Output of a DFT surrogate for materials that may not exist

formula; functional; remark; result
interface of HgSe with AlAs0.5625Sb0.4375 grown on GaSb(110); ML-HSE06 + SOC; this method failed a lab check; valence-band edge of HgSe above that of AlAs0.5625Sb0.4375 -0.3 eV
interface of CdSe with MgS0.1875Se0.8125 grown on ZnTe(001); ML-HSE06 + SOC; this method failed a lab check; valence-band edge of CdSe above that of MgS0.1875Se0.8125 0.8 eV